# Surrogate-model predictions for known or invented materials

Compound & Functional & Remark & Formation energy [eV per atom] \\
\hline
non-crystalline Sn-In-Zn-O (cation ratio Sn:In:Zn = 71:16:13) & ML-r2SCAN+rVV10 & a learned potential made the glass & -1.73 \\